Surrogate-model predictions

Task: estimate the estimated HSE06 result for Ga at a Si site paired with a Cr interstitial in 4H-SiC (space group P63mc) (remark: shallow levels aren't counted).
Answer: thermodynamic +1/0 level above the valence band 1.6 eV

Task: estimate the ML-estimated HSE06 result for Mn_int with charge +1 in polar orthorhombic HfO2.
Answer: migration barrier 2.4 eV